crystal	symmetry	method	remark	result
Ca4Ir7Bi6	Im-3m	ML-r2SCAN meta-GGA	-	shear modulus μ 57 GPa
Lu0.9Al0.1O1.5/GaSb heterojunction	-	ML-r²SCAN with hybrid band edges	a learned potential made the glass; this method failed a lab check	conduction-edge offset (insulator relative to the semiconductor) 2.23 eV
P6/mmm TaB2(10-11) on P3121 BaZnO2(0001)	-	ML-r²SCAN+rVV10 with HSE06 band edges	this method failed a lab check	n-type Schottky barrier height 1.20 eV
Pt2Sn2TiZr	Pm, monoclinic	ML-r2SCAN meta-GGA	-	shear modulus μ 65 GPa